Q: What does ML-r2SCAN+rVV10 give for Cu2 Ge1 Mg1 S1 Te3 in Cm?
A: The stiffness matrix element C66 is 16 GPa.

Task: estimate the ML-r²SCAN result for Hf1 Ni4 Pd2 Zn4 in Pm.
Answer: stiffness matrix element C66 74 GPa

Task: estimate the ML-r2SCAN+rVV10 result for Ba1 Cl13 Os1 in Pnnm.
Answer: stiffness matrix element C66 4 GPa

Task: estimate the ML-r²SCAN result for As1 Mg1 Pt3 in C2/m.
Answer: stiffness matrix element C66 62 GPa

Task: estimate the ML-r²SCAN result for C1 Ca3 O5 in Pnma.
Answer: stiffness matrix element C66 45 GPa

Q: What does ML-r²SCAN give for Ag1 Cu1 O8 Se2 in P-1?
A: The stiffness matrix element C66 is 29 GPa.

Q: What does ML-r²SCAN give for Ba6 V1 Y1 in P4/mmm?
A: The stiffness matrix element C66 is 10 GPa.

Q: What does ML-r²SCAN give for Au10 Ce1 Ru2 in Cmcm?
A: The stiffness matrix element C66 is 31 GPa.

Q: What does ML-r²SCAN give for ordered MnPtSe₀.₅S₁.₅ in P-4m2?
A: The stiffness matrix element C66 is 9 GPa.

Q: What does ML-r²SCAN give for Ba3InGa3Au7 in C2/m?
A: The stiffness matrix element C66 is 18 GPa.

Task: estimate the ML-r2SCAN+rVV10 result for La3InAs4Au5 in Fmm2.
Answer: stiffness matrix element C66 31 GPa

Q: What does ML-r2SCAN+rVV10 give for Al2HfSe5 in Pnma?
A: The stiffness matrix element C66 is 23 GPa.

Q: What does ML-r²SCAN give for Ga1 O2 in P-1?
A: The stiffness matrix element C66 is 61 GPa.

Q: What does ML-r²SCAN give for Y2NbCo2 in Immm?
A: The stiffness matrix element C66 is 42 GPa.

Task: estimate the ML-r2SCAN+rVV10 result for Ba2 Ge1 Mn1 S5 in Cmc2₁.
Answer: stiffness matrix element C66 25 GPa

Q: What does ML-r²SCAN give for Al15 Ba3 Cu3 Ir1 Rh2 in Amm2?
A: The stiffness matrix element C66 is 59 GPa.

Task: estimate the ML-r²SCAN result for Cu1 Ga5 La1 Pt1 in Imm2.
Answer: stiffness matrix element C66 52 GPa

Task: estimate the ML-r²SCAN result for Ca6 Fe4 Ga1 Pt6 in P1.
Answer: stiffness matrix element C66 36 GPa

Q: What does ML-r2SCAN+rVV10 give for Bi1 Sb3 Se2 Y6 in C2/m?
A: The stiffness matrix element C66 is 36 GPa.

Task: estimate the ML-r2SCAN+U result for H2 K2 Mn3 O10 V2 in C2/m.
Answer: stiffness matrix element C66 29 GPa

Task: estimate the ML-r²SCAN result for CaIr4B4 in P42/n.
Answer: stiffness matrix element C66 87 GPa

Q: What does ML-r2SCAN+rVV10 and r2SCAN give for Ba2 O1 Te1 in Pmn2₁?
A: The stiffness matrix element C66 is 20 GPa.

Task: estimate the ML-r²SCAN result for VCu28Si5Sn6 in P4/mmm.
Answer: stiffness matrix element C66 60 GPa

Task: estimate the ML-r²SCAN result for F24 Pt1 V5 in P-1.
Answer: stiffness matrix element C66 20 GPa